According to ML-r2SCAN, Ca2ZrGdO6 (R3) (remark: without LO-TO splitting) has a highest zone-center phonon frequency of 635 cm⁻¹.

According to ML-r2SCAN, LaNbO4 (P2/c) (remark: without LO-TO splitting) has a highest zone-center phonon frequency of 790 cm⁻¹.

According to ML-r2SCAN, YCrSn2 (P4/nmm) (remark: without LO-TO splitting) has a highest zone-center phonon frequency of 212 cm⁻¹.

According to ML-r2SCAN+U, Sr3Mn2O7 (I4/mmm) (remark: without LO-TO splitting) has a highest zone-center phonon frequency of 628 cm⁻¹.

At the ML-HSE06 level, Sr2Ta2O7 (Imma) (remark: without LO-TO splitting) shows a highest zone-center phonon frequency of 909 cm⁻¹.

According to ML-r2SCAN, Li5BeVSiO8 (P-42m) (remark: without LO-TO splitting) has a highest zone-center phonon frequency of 968 cm⁻¹.

At the ML-r2SCAN level, Ag2CoTi2S6 (C2/m) (remark: without LO-TO splitting) shows a highest zone-center phonon frequency of 367 cm⁻¹.

According to ML-r2SCAN+U, Co2P2O7 (C2/c) (remark: without LO-TO splitting) has a highest zone-center phonon frequency of 1177 cm⁻¹.

According to ML-r2SCAN+rVV10, In4GeSb2Se (I-42m) (remark: without LO-TO splitting) has a highest zone-center phonon frequency of 224 cm⁻¹.

According to ML-r2SCAN, LaGaOS2 (Pbcm) (remark: without LO-TO splitting) has a highest zone-center phonon frequency of 633 cm⁻¹.

According to ML-r2SCAN+rVV10, BaBAlSe4 (P4/nbm) (remark: without LO-TO splitting) has a highest zone-center phonon frequency of 590 cm⁻¹.

According to ML-r2SCAN, Mg4NCl5 (C2/m) (remark: without LO-TO splitting) has a highest zone-center phonon frequency of 553 cm⁻¹.

At the ML-r2SCAN level, Ba3IrO7 (P4/mbm) (remark: without LO-TO splitting) shows a highest zone-center phonon frequency of 738 cm⁻¹.

At the ML-r2SCAN+rVV10 level, CsGdZnS3 (Cmcm) (remark: without LO-TO splitting) shows a highest zone-center phonon frequency of 335 cm⁻¹.

At the ML-r2SCAN+rVV10 level, ordered CdTe0.75S0.25 (R3m) (remark: without LO-TO splitting) shows a highest zone-center phonon frequency of 260 cm⁻¹.

According to ML-r2SCAN, Sc6AlInO12 (P2_1) (remark: without LO-TO splitting) has a highest zone-center phonon frequency of 703 cm⁻¹.